Output of a DFT surrogate for real and hypothetical materials (not calculations):

Calculations on Pd42SnAg7Fe3Ga7 (No. 123) with ML-r2SCAN meta-GGA yield a bulk modulus of 167 GPa. With ML-DFT (PBEsol), we obtain for Ni3Sr9O14 (No. 47) a bulk modulus of 109 GPa. With ML-r2SCAN meta-GGA, we obtain for NiCo2F8 (No. 14) a bulk modulus of 69 GPa. With ML-r2SCAN meta-GGA, we obtain for HfNb3Ni8Sb3 (P-1) a bulk modulus of 159 GPa. With ML-r2SCAN+rVV10, we obtain for ZnHgBr4 (No. 166) a bulk modulus of 19.3 GPa. Calculations on UTl2KCl6 (No. 12) with ML-r2SCAN+U+rVV10 yield a bulk modulus of 19.2 GPa. Calculations on Zr3O7 (No. 11) with ML-r2SCAN+U yield a bulk modulus of 156 GPa. Calculations on InPtIrCa (No. 216) with ML-r2SCAN meta-GGA yield a bulk modulus of 131 GPa.